Estimates for ideal, clean interfaces

crystal, functional, remark, work of separation [J/m²]
C2/m TaSb2(001) on R-3m KLaO2(10-14), ML-predicted r2SCAN+rVV10, this method failed a lab check: work of separation, 1.1
rhombohedral NiTiO3 (10-11)/trigonal CdAs2O6 (10-10) interface, ML-predicted r2SCAN+rVV10, -, 1.6
P4/mmm CoPt(001) on Im-3m Na(100), ML-predicted r2SCAN+rVV10, -, 2
tetragonal Co2B (110)/tetragonal CoPt (101) interface, ML-predicted r2SCAN+rVV10, -, 3.8
Fd-3m Si(110) on Pbam Bi2Al4O9(010), ML-predicted r2SCAN+rVV10, -, 1.4
tetragonal GeO2 (101)/cubic RbH (100) interface, ML-predicted r2SCAN+rVV10, -, 0.6
P6/mmm MgB2(10-10) on P42/mnm MnF2(101), ML-predicted r2SCAN+rVV10, this method failed a lab check: work of separation, 1.6
hexagonal Cd (0001)/hexagonal NaO (0001) interface, ML-predicted r2SCAN+rVV10, this method failed a lab check: work of separation, 0.4
orthorhombic GeSe (100)/B1 LuN (100) interface, ML-predicted r2SCAN+rVV10, -, 0.7
orthorhombic CaAg (111)/hexagonal Al5C3N (0001) interface, ML-predicted r2SCAN+rVV10, this method failed a lab check: work of separation, 0.9
cubic La (100)/CrB-type TaB (010) interface, ML-predicted r2SCAN+rVV10, -, 3.4
B2 TlCl (110)/trigonal Ag2BaS2 (0001) interface, ML-predicted r2SCAN+rVV10, -, 0.6
face-centered cubic Au (111)/cubic Nb3Sn (110) interface, ML-predicted r2SCAN+rVV10, -, 4.1
body-centered cubic V (100)/rhombohedral KTbS2 (10-14) interface, ML-predicted r2SCAN+rVV10, this method failed a lab check: work of separation, 1.9
cubic Ir (110)/orthorhombic LaRh (001) interface, ML-predicted r2SCAN+rVV10, -, 4
cubic InSb (111)A/trigonal Mg4Ta2O9 (0001) interface, ML-predicted r2SCAN+rVV10, -, 0.6
trigonal Er2O2Se (01-11)/anti-K2NiF4-type Ca4P2O (110) interface, ML-predicted r2SCAN+rVV10, -, 0.7
hexagonal Ta3AlC2 (0001)/CsCl-type YbPd (111) interface, ML-predicted r2SCAN+rVV10, -, 3.6
cubic Pd3Sn (111)/face-centered cubic Pt (100) interface, ML-predicted r2SCAN+rVV10, -, 3.6
tetragonal Mn2Au (001)/vacancy-ordered double perovskite Cs2ZrCl6 (100) interface, ML-predicted r2SCAN+rVV10, this method failed a lab check: work of separation, 0.2
L12 PaIr3 (100)/tetragonal BaMoO4 (101) interface, ML-predicted r2SCAN+rVV10, this method failed a lab check: work of separation, 1.1
Ni (111) on 4H-structured SiC (10−10), ML-predicted r2SCAN+rVV10, this method failed its lab check, 3.6
rhombohedral B (01-12)/hexagonal GaN (10-10) interface, ML-predicted r2SCAN+rVV10, -, 2.8
cubic ScPtSb (110)/trigonal MgBe2N2 (0001) interface, ML-predicted r2SCAN+rVV10, -, 0.7